Estimates for ideal, clean interfaces

Calculations on a film of TaN(10-10) [P-62m] on β-Co(111) with surrogate r2SCAN+rVV10 yield a W_sep of 3.85 J m⁻².
With surrogate r2SCAN+rVV10, we obtain for a film of V3B2(100) on NbIr(101) a W_sep of 4.87 J m⁻².
With surrogate r2SCAN+rVV10, we obtain for a film of LaS(100) on ScSe(100) a W_sep of 0.66 J m⁻².
With surrogate r2SCAN+rVV10, we obtain for a film of Co2MnSn(111) on tetragonal MoO2(100) a W_sep of 2.3 J m⁻².
Calculations on Cmcm CrB(010) on P21/c Co2Al9(001) with surrogate r2SCAN+rVV10 yield a W_sep of 4.77 J m⁻².
With surrogate r2SCAN+rVV10, we obtain for a film of Sr2PdO3(101) on Si(111) a W_sep of 0.97 J m⁻².
With surrogate r2SCAN+rVV10, we obtain for P4/nmm SmSF(001) on Fm-3m LiF(100) a W_sep of 0.36 J m⁻².
Calculations on a film of SrAg5(0001) on Ti2O3(0001) with surrogate r2SCAN+rVV10 yield a W_sep of 1.53 J m⁻².
With surrogate r2SCAN+rVV10, we obtain for a film of Na(111) on RbAgO(101) (remark: this method failed a lab check: work of separation) a W_sep of 0.72 J m⁻².
Calculations on a film of VB(010) on RuAs2(101) with surrogate r2SCAN+rVV10 (remark: this method failed a lab check: work of separation) yield a W_sep of 3.91 J m⁻².
Calculations on a film of Na(111) on Pd2B(101) with surrogate r2SCAN+rVV10 yield a W_sep of 1.82 J m⁻².
With surrogate r2SCAN+rVV10, we obtain for a film of CoB(110) on Sr2NBr(10-14) (remark: this method failed a lab check: work of separation) a W_sep of 1.82 J m⁻².